| Formula | Space group | Method | Predicted bandgap energy [eV] |
|---|---|---|---|
| CuSbF7 | Imma, no. 74 | ML-DD-RSH-CAM with spin-orbit coupling | 8.7 |